1. Dy2O2(CN2) (P-3m1): ML-r²SCAN hole mass 2.76 m_e
2. OsNi₂W (Pmmn): ML-r²SCAN bulk modulus 307 GPa
3. AlY on amorphous HfSiO4: ML-r²SCAN (remark: a learned potential made the glass) unrelaxed work of separation 2.32 J/m²
4. TaMg₂N₃ (C2/c): ML-r²SCAN mean linear thermal expansion at 300 K 7.5 ppm/K
5. bilayer AlGeTe₃: ML-r2SCAN+rVV10 (remark: this method failed a lab check) work of separation 0.249 J/m²
6. Fe₄LiN₄ (P4̄), V(N)⁰, N-rich conditions: ML-r²SCAN formation energy 1.12 eV
7. Au4Fe3Ru (P4/mmm): ML-r²SCAN predicted band gap 0.00 eV
8. β-AlGaO3/β-Al1.5Ga0.5O3 on β-Al0.25Ga1.75O3(−201): an ML model of a dielectric-dependent hybrid + SOC (remark: this method failed a lab check) electron barrier from the first layer into the second 0.38 eV
9. Pt(111)/ScF₃(100) Schottky contact: ML-r2SCAN+rVV10 with HSE06 band edges (remark: this method failed a lab check) electron barrier 2.93 eV
10. Pd2Ga on Si(001): ML-r2SCAN with HSE06 band edges (remark: this method failed a lab check) electron barrier 0.61 eV
11. lanthanum vanadate (Cmcm), Oᵢ: ML-HSE06 (remark: further charges may be stable) transition level above valence band (+1/0) 1.46 eV
12. RuCd₁₆Hg₁₅S₁₆Se₁₆ (P1): ML-r²SCAN formation energy -0.46 eV per atom
13. monolayer ZrNCl on Zn(0001): ML-r2SCAN+rVV10 unrelaxed work of separation 0.31 J/m²
14. a-Ge₀.₇Nb₀.₃O₂.₁₅/Si₃Ge heterojunction: ML-r2SCAN with hybrid band edges (remark: a learned potential made the glass; this method failed a lab check) electron barrier 0.93 eV
15. LuB2 on AlSb(001): ML-r2SCAN with HSE06 band edges (remark: this method failed a lab check) electron barrier 0.86 eV
16. Cu₄RuRhLa₃Si₆(116) (I4mm): ML-RPBE adsorption energy of C by RPBE 2.53 eV
17. Mo₅Si₃O (P6₃/mcm): ML-r²SCAN phonon-limited resistivity at 300 K 73 μΩ cm
18. Ag₆Ge₂₁B₂S₃₀ (Pm): ML-r²SCAN formation energy -0.25 eV per atom
19. P₂Te₂Se (R3̄m), Teᵢ, defect formation energy minimized over growth conditions: ML-r2SCAN+rVV10 with HSE06 band edges (remark: further charges may be stable) formation energy with Fermi level in mid gap 2.23 eV
20. a-Al₂O₃/La interface: ML-r²SCAN (remark: a learned potential made the glass) unrelaxed work of separation 3.19 J/m²
21. MgHf₆Sc (C2/c): ML-r²SCAN bulk modulus 89 GPa
22. TiH₂/Si(100) Schottky junction, with Sr segregated at the interface: ML-r2SCAN with HSE06 band edges (remark: this method failed a lab check) electron barrier 0.20 eV
23. AlBiBa₂S₅ (Cmc2₁): ML-r2SCAN+rVV10 hole mass 1.20 m_e
24. Zn₂Cd₂PS₂Br (Imm2): ML-r2SCAN+rVV10 predicted band gap 1.64 eV
25. AuLiNa₂H₄ (Fddd): ML-r²SCAN predicted band gap 2.11 eV
26. InₓGa₁₋ₓSb (x = 0.5)/AlSb (substrate: AlP₀.₃₁₂₅Sb₀.₆₈₇₅(001)): ML-HSE06 + SOC (remark: this method failed a lab check) electron barrier from the first layer into the second 0.28 eV
27. γ-tricalcium phosphate: ML-r²SCAN static dielectric constant 21.6
28. Nb₂Ca₄O₉ (P6₃/m), La(Ca): ML-HSE06 (remark: further charges may be stable) transition level above valence band (+1/0) 4.49 eV
29. Si₁₄As₆Sb₅₃Se₂₇ glass: an ML model of a learned potential density 5.08 g/cm³
30. amorphous SiO₂/HfO₂ with a mixed-oxide dipole layer (75% Li, 25% Be): ML-r²SCAN (remark: a learned potential made the glass; this method failed a lab check; the HfO2 is largely crystalline) threshold shift -0.677 V
31. V₂Mn₂BaO₈ (R3̄): ML-r2SCAN+U electron effective mass 8.4 electron masses
32. Ge₁₁Si₁₀Se₇₉ glass: ML-r2SCAN+D3 (remark: a learned potential made the glass) predicted gap without tail states 1.82 eV